Rough figures, taken from calculations and perturbed at random.

For the n-SBH change of the a-Ti₀.₅₀(Si,Ge)0.50/Si₀.₅Ge₀.₅ interface with Sb replacing Ge at site 3 of the amorphous film (1 Ti and 3 Ge neighbours, sample 11), approximate HSE06 + spin-orbit coupling yields 0.07 eV.
Estimated change in the band offsets of In₀.₅Ga₀.₅As relative to InP for Sb substituting for As or P at the In₀.₅Ga₀.₅As/InP(001) interface (2D concentration of 1.43×10¹⁴ atoms per cm²) (approximate HSE06): about 0.01 eV.
The predicted VBO (film − the substrate) for Pnma NdScO3(001) on Pnma SrSnO3(001) (remark: 4f levels left out), using approximate r²SCAN+rVV10 with HSE06 band edges, is 0.26 eV.
For Ga on Sn's site next to Ga on Sn's site in α-SnO (P4/nmm), approximate r²SCAN gives the charge-state transition level (2+/0) referenced to the VBM as -0.7 eV.
Next is the Si₀.₅Ge₀.₅/Si(001) heterojunction with Zn on an interfacial Ge or Si site (2D concentration of 1.69×10¹⁴ atoms per cm²) (remark: the alloy is an ordered stand-in), where approximate r²SCAN puts the dopant energy at the interface relative to that in bulk Si₀.₅Ge₀.₅ at about 0.05 eV.
The table lists the approximate HSE06 + spin-orbit coupling CBO (second layer − the first layer) for the CdSe₀.₉₃₇₅S₀.₀₆₂₅–Mg₀.₅₆₂₅Hg₀.₄₃₇₅Se heterointerface, pseudomorphic on GaSb(001) as about -0.26 eV.
The approximate r²SCAN number for the E_m (3D) of Ni migration by the interstitial mechanism in Si (Fd-3m, diamond-cubic, charge 0) is about 0.34 eV.
Based on approximate HSE06 + spin-orbit coupling, the CBO (second layer − the first layer) for InAs0.875Sb0.125/In0.0625Ga0.9375Sb on InAs(110) is estimated at about 0.76 eV.
For reference, the approximate r²SCAN dopant energy at the interface relative to that in bulk GaAs for Se in place of As at the interface of Al0.5Ga0.5As on GaAs(001) (0.78×10¹⁴ per cm²) is about -0.03 eV.
Entry for a substitutional fluorine impurity at the oxygen site paired with a substitutional carbon impurity at the oxygen site (FO–CO) in β-gallium oxide: approximate r²SCAN energy of the lowest-lying structure found with net charge -1 and pair distance 4.01 Å, referenced to the closest pair = 0.8 eV.
When substitutional Mg on Ge or Si sites at the Si₀.₅Ge₀.₅/Ge(001) interface (2D concentration of 1.55×10¹⁴ atoms per cm²) (remark: the alloy is an ordered stand-in) is treated with approximate r²SCAN, the energy at the substitutional site in the third Ge atomic layer relative to the main interface site is 0.02 eV.
For the CBO (top layer − the bottom layer) of 1L-W₀.₇₅Mo₀.₂₅S₂/1L-ZrS₂, approximate r²SCAN+rVV10 with HSE06 band edges yields about 0.6 eV.
Note on In in place of Ge or Si at the interface of Ge on Si(110) (0.8×10¹⁴ per cm²): interfacial segregation energy (Si bulk reference) with approximate r²SCAN is about -0.40 eV.
Method: approximate HSE06 + spin-orbit coupling; property: VBO (first layer − the second layer); structure: the In₀.₃₇₅Al₀.₆₂₅As₀.₄₃₇₅Sb₀.₅₆₂₅–GaSb₀.₆₂₅As₀.₃₇₅ heterointerface, pseudomorphic on GaP₀.₂₅Sb₀.₇₅(001); value: -0.19 eV.
